Estimated by a model fitted to DFT

crystal  symmetry  case  functional  result
c-Si  -  Ag_Si-Fe_i complex  surrogate HSE06  binding energy of the pair in charge state -1 1.15 eV
α-Al2O3  -  Te substituting for O beside a C_Al substitution  surrogate HSE06  Fermi-level-dependent binding energy at the conduction band's bottom 3.16 eV
baddeleyite-type HfO2  -  Na on Hf's site next to interstitial O  ML-HSE06  binding energy of the neutral pair 1.84 eV
bulk 2H-MoS2  -  nearest-neighbour pair of an interstitial O atom and Nb occupying one Mo site  estimated HSE06  binding energy of the complex formed via Nb_Mo(-1) + O_i(0) → Nb_Mo–O_i(-1) 0.08 eV
crystalline InGaZnO4, with Ga and Zn ordered in rows  -  W substituting for In directly beside Fe occupying one In site  surrogate HSE06  energy released by the reaction Fe_In(0) + W_In(+2) → Fe_In–W_In(+2) 0.64 eV
monoclinic ZrO2  -  F_O substitutional defect paired with the Ba_Zr substitutional defect at nearest-neighbour distance  ML-HSE06  stabilization energy of the pair in Ba_Zr(+1) + F_O(+1) → Ba_Zr–F_O(+2) 0.42 eV
bixbyite Sc2O3  -  Na on Sc's site next to W on Sc's site  ML-HSE06  binding energy of the pair in charge state 0 1.26 eV
4H-SiC  P63mc  Bi_C-Cu_C pair  surrogate HSE06  reaction energy gain for Bi_C(+1) + Cu_C(-2) → Bi_C–Cu_C(-1) 1.31 eV
zinc-blende InP  -  Ga on In's site next to Zr on In's site  estimated HSE06  neutral complex dissociation energy -0.01 eV
wurtzite GaN  P63mc  Li interstitial and the Si_Ga substitutional defect on neighbouring sites  ML-HSE06  pair binding energy at total charge +2 -0.5 eV
α-quartz SiO2  -  one H atom in an interstitial position paired with Ga on the Si sublattice at nearest-neighbour distance  ML-predicted HSE06  binding energy (positive if they attract) (Ga_Si(-1) + H_i(+1) → Ga_Si–H_i(0)) 1.81 eV
α-SnO  -  In on the Sn site paired with P at a Sn site  estimated HSE06  binding energy for all-neutral constituents 0.95 eV
rock-salt MgO  -  first-neighbour pair formed by substitutional Sn on the Mg site and Se on the O sublattice  ML-predicted HSE06  defect-pair binding energy for Se_O(0) + Sn_Mg(-1) → Se_O–Sn_Mg(-1) 0.53 eV
zinc-blende AlAs  -  Mg on Al's site next to P on Al's site  ML-HSE06  binding energy (positive if they attract) (Mg_Al(-1) + P_Al(+1) → Mg_Al–P_Al(0)) 0.49 eV
zinc-blende GaAs  -  Na occupying one Ga site paired with In on the Ga sublattice at nearest-neighbour distance  surrogate HSE06  neutral complex dissociation energy 0.06 eV
alpha-quartz GeO2  P3121  complex formed by Hf substituting for Ge and an interstitial vanadium atom  surrogate HSE06  pairing energy (isolated defects minus complex) for Hf_{Ge}^0 + vanadium_{i}^+ ⇌ (Hf_{Ge}–vanadium_{i})^+ 0.35 eV